Sr4SeS3 (C2/m), (101) surface, from the bulk band edges
functional: ML-HSE06
ionization energy: 5.12 eV

C$_9$H$_9$ClO$_3$ (P2$_1$), (102) slab, from the bulk band edges
functional: ML-HSE06
ionization energy: 6.39 eV

Rb$_5$Mn$_5$As$_6$Ir$_4$S$_{14}$O$_{21}$ (P2$_1$/c), (001) slab, from the bulk band edges
functional: ML-HSE06
ionization energy: 5.42 eV

Mg$_2$PdCl$_6$ (magnesium palladium chloride) (P2$_1$/c), (111) slab, from the bulk band edges
functional: ML-HSE06
ionization energy: 8.22 eV

Pb$_2$YUS$_6$ (lead yttrium uranium sulfide) (R3), (0001) slab, from the bulk band edges
functional: ML-r²SCAN+rVV10
ionization energy: 5.09 eV

BaLaLiTe3 (Cmcm), (010) surface, from the bulk band edges
functional: ML-r²SCAN+rVV10
ionization energy: 3.76 eV

CaFe2O4-type Dy$_2$BaO$_4$, (001) slab, from the bulk band edges
functional: ML-HSE06
remark: 4f levels left out
ionization energy: 5.79 eV

SrMg$_8$Zn$_{15}$S$_{24}$ (strontium magnesium zinc sulfide) (P1), (01-1) slab, from the bulk band edges
functional: ML-HSE06
ionization energy: 6.70 eV

Be$_2$HgTe$_2$Se (Cmc2$_1$), (110) slab, from the bulk band edges
functional: ML-r²SCAN+rVV10
ionization energy: 5.45 eV

Ge3SiO8 (Immm), (011) surface, from the bulk band edges
functional: ML-r2SCAN
ionization energy: 8.55 eV

Np$_2$H$_2$TeS (P2$_1$/c), (11-2) slab, from the bulk band edges
functional: ML-HSE06
ionization energy: 4.57 eV

Bi$_{12}$NiO$_{20}$ (bismuth nickel oxide) (I23), (110) slab, from the bulk band edges
functional: ML-HSE06
ionization energy: 5.72 eV